Estimates for ideal, clean interfaces

{"formula": "MoC(10-10) on BiSe2(100)", "xc": "ML-r2SCAN+rVV10", "remark": "this method failed a lab check: work of separation", "work of separation [J/m²]": 1.74}
{"formula": "Ta2GaC(0001) on Ta2AlC(0001)", "xc": "ML-r2SCAN+rVV10", "work of separation [J/m²]": 6.8}
{"formula": "GeSe(100) on InPS4(100)", "xc": "ML-r2SCAN+rVV10", "work of separation [J/m²]": 0.23}
{"formula": "HfRu(100) on MgPd(110)", "xc": "ML-r2SCAN+rVV10", "work of separation [J/m²]": 3.25}